Q: What does ML-r2SCAN+rVV10 give for LiTa2S4 in bilayer form (remark: this method failed a lab check)?
A: The interlayer separation energy is 0.39 J m-2.

Q: What does ML-r2SCAN+rVV10 give for GeTe in bilayer form (remark: this method failed a lab check)?
A: The interlayer separation energy is 0.34 J m-2.

Q: What does ML-r2SCAN+rVV10 give for InPS3 in bilayer form (remark: this method failed a lab check)?
A: The interlayer separation energy is 0.24 J m-2.

Q: What does ML-r2SCAN+rVV10 give for La2PBr2 in bilayer form (remark: this method failed a lab check)?
A: The interlayer separation energy is 0.20 J m-2.

Task: estimate the ML-r2SCAN+rVV10 result for bilayer Zr2PTe2 (remark: this method failed a lab check).
Answer: interlayer separation energy 0.36 J m-2

Q: What does ML-r2SCAN+rVV10 give for Ni(OH)2 in bilayer form (remark: this method failed a lab check)?
A: The interlayer separation energy is 0.64 J m-2.

Task: estimate the ML-r2SCAN+rVV10 result for TaSe2I2 in bilayer form (remark: this method failed a lab check).
Answer: interlayer separation energy 0.23 J m-2

Task: estimate the ML-r2SCAN+rVV10 result for SnSbO3F in bilayer form (remark: this method failed a lab check).
Answer: interlayer separation energy 0.42 J m-2

Task: estimate the ML-r2SCAN+rVV10 result for bilayer NaReO2F4 (remark: this method failed a lab check).
Answer: interlayer separation energy 0.30 J m-2

Task: estimate the ML-r2SCAN+rVV10 result for bilayer GeI2 (remark: this method failed a lab check).
Answer: interlayer separation energy 0.20 J m-2

Task: estimate the ML-r2SCAN+rVV10 result for NbOsTe4 in bilayer form (remark: this method failed a lab check).
Answer: interlayer separation energy 0.37 J m-2

Q: What does ML-r2SCAN+rVV10 give for GaSnTe in bilayer form (remark: this method failed a lab check)?
A: The interlayer separation energy is 0.24 J m-2.

Q: What does ML-r2SCAN+rVV10 give for TaNi2TeSe in bilayer form (remark: this method failed a lab check)?
A: The interlayer separation energy is 0.37 J m-2.

Task: estimate the ML-r2SCAN+rVV10 result for NbOCl2 in bilayer form (remark: this method failed a lab check).
Answer: interlayer separation energy 0.22 J m-2

Task: estimate the ML-r2SCAN+rVV10 result for AuI in bilayer form (remark: this method failed a lab check).
Answer: interlayer separation energy 0.26 J m-2

Task: estimate the ML-r2SCAN+rVV10 result for InI3 in bilayer form (remark: this method failed a lab check).
Answer: interlayer separation energy 0.19 J m-2